Q: What does ML-DFT (r2SCAN) give for the orthorhombic Ni4SiC2 (131) surface (space group Cmcm, orthorhombic)?
A: The WF is 4.98 eV.

Q: What does ML-r2SCAN with hybrid band edges give for an a-Dy0.6Si0.4S1.7/GaN gate stack (remark: a learned potential made the glass; this method failed a lab check; 4f levels left out)?
A: The electron barrier height is 1.62 eV.

Task: estimate the ML-r2SCAN+rVV10 result for LaCu2(10-10) on Fe3Si(110) (remark: this method failed a lab check).
Answer: work of separation W_sep 3.29 J/m^2

Q: What does ML-r2SCAN and r2SCAN+rVV10 give for Cs5MnSb2 (space group R-3m)?
A: The static εr is 11.1.

Q: What does ML-HSE06+SOC give for the MgSe/AlSb heterojunction on InP(110) (remark: this method failed a lab check)?
A: The barrier height for electrons going from the first layer to the second layer is 0.03 eV.

Q: What does ML-r2SCAN+rVV10 with HSE06 band edges give for the ZrB2(10-11)/BaSrTi2O6(100) [perovskite (110)] contact (remark: this method failed a lab check)?
A: The Schottky barrier Φn is 0.09 eV.

Task: estimate the ML-DFT (r2SCAN) result for hexagonal Gd3FeGaS7 (space group P63, hexagonal) (remark: without LO-TO splitting).
Answer: highest phonon wavenumber at q = 0 (without LO–TO splitting) 388 cm⁻¹

Q: What does ML-HSE06+SOC give for the InxGa1−xAs (x = 0.4375)/InAs heterojunction on InP(001) (remark: this method failed a lab check)?
A: The barrier height for holes going from the first layer to the second layer is -0.12 eV.

Task: estimate the ML-DFT (r2SCAN) result for tetragonal Pd2Al (space group I4/mcm, tetragonal).
Answer: resistivity ρ at 300 K 7.2 micro-ohm cm

Task: estimate the ML-DFT (r2SCAN) result for the rhombohedral BaCa2Mg9 (10-17) surface (space group R-3m, rhombohedral).
Answer: specific surface energy 0.69 J/m^2

Task: estimate the ML-DFT (r2SCAN) result for the (11-21) surface of Y6PtSn2 (space group P-62m).
Answer: WF 3.37 eV

Q: What does an ML model of a learned potential give for amorphous aluminum tantalum silicon yttrium oxide (Al0.46Ta0.39Si0.08Y0.07O1.93)?
A: The dens. is 5.12 g cm⁻³.